The numbers that follow are not calculations or measurements: all are machine-learned estimates of what the specified method would give. Some random noise has been added.

For the total binding energy (energy released on assembling the neutral cluster from isolated neutral defects) of a vacancy decorated with two Te and one Bi on adjacent substitutional sites in diamond cubic silicon (Fd-3m, cubic), ML-predicted DFT-HSE06 yields 7.7 eV.
This section concerns one Li atom in an interstitial position added to a vacancy with three N on neighbouring lattice sites in diamond cubic silicon (Fd-3m, #227), whose incremental binding energy (separate cluster and interstitial minus the combined complex, all neutral) in ML-predicted DFT-HSE06 is 2.3 eV.
For the Na-O pair (Na$_{Ge}$–O$_{i}$) in germanium, the E$_{bind}$ (positive if bound) for neutral defects at the ML-predicted DFT-HSE06 level of theory is about 1.7 eV.
Result for Cr at an interstitial site attached to the vacancy-dopant cluster In3V in diamond cubic silicon (Fd-3m), ML-predicted DFT-HSE06 level, capture energy (drop in energy on adding one neutral interstitial to the neutral cluster): 1.32 eV.
